# Surrogate-model predictions for real and hypothetical materials (not calculations)

When Na8Ge8Te3SeS8 (R-3m, No. 166) is calculated with ML-r²SCAN+rVV10, the bulk modulus B is 46 GPa.

When Sr8Co4PdPt3O16 (R-3, No. 148) is calculated with ML-DFT-r2SCAN, the bulk modulus B is 117 GPa.

When K2Rb4Mn2H11 (P21, No. 4) is calculated with ML-DFT-r2SCAN, the bulk modulus B is 17 GPa.

We ran ML-DFT-PBEsol on Ti2Ni2Al (P4/mbm, No. 127) and found that its bulk modulus B is 164 GPa.